Surrogate-model predictions

estimated hybrid DFT (HSE06) gives In on Ti's site next to Zr on Sr's site in tetragonal SrTiO3 (I4/mcm) a binding energy (E<sub>F</sub> = E<sub>v</sub> + E<sub>g</sub>/2, > 0 is attractive) of 0.1 eV. estimated hybrid DFT (HSE06) predicts that the (Te<sub>O</sub>–F<sub>O</sub>) defect complex in corundum (Al<sub>2</sub>O<sub>3</sub>) has a binding energy ((F<sub>O</sub>–Te<sub>O</sub>)′ formed from F<sub>O</sub>′ + Te<sub>O</sub><sup>×</sup>, > 0 is attractive) of 1.39 eV. ML-predicted hybrid DFT (HSE06) gives the (H<sub>i</sub>–Fe<sub>B</sub>) defect complex in zinc-blende BN a binding energy ((Fe<sub>B</sub>–H<sub>i</sub>)′ formed from Fe<sub>B</sub><sup>×</sup> + H<sub>i</sub>′, > 0 is attractive) of 1.63 eV. ML-estimated hybrid DFT (HSE06) gives the (Cr<sub>i</sub>–Br<sub>Si</sub>) defect complex in 3C-SiC (No. 216) a binding energy (neutral pair from neutral constituents, > 0 is attractive) of 1.59 eV.